Machine-learning estimates, not calculations

When Cd on the Ga sublattice directly beside a single Ni interstitial in wurtzite GaN is calculated with surrogate HSE06 (remark: shallow levels aren't counted), the +1/0 level relative to the VBM is 1.36 eV.